Estimates, from a fitted model

Columns: ML-estimated total thermal conductivity [W m⁻¹ K⁻¹]; ML-estimated Debye temperature [K]; ML-estimated bulk modulus [GPa]
manganese monobromide (MnBr): 2.43 180 23
Li0.2Ag0.8InSe2: 0.81 180 42
In2S12Sn3Ti3: 0.81 260 41
AgF4La: 1.30 280 75
GaAs0.3Sb0.7: 11.2 290 62
AsNbZn (space group No. 62): 4.87 330 130
K3O3P: 1.57 300 31
Al2BiCaF11: 1.45 380 49
F8Li2LuSm: 3.46 360 80
BiCa4Nd3O10: 1.20 390 110
GaH2NaO3: 2.65 400 46
Al0.1In0.9As (space group No. 216): 7.7 250 61
Cd0.1Mn0.9Te: 1.61 180 37
Ca0.4Sr0.6F2: 3.95 410 72
Al2SiS5: 3.05 400 50
Ca2YbSb2: 1.79 220 43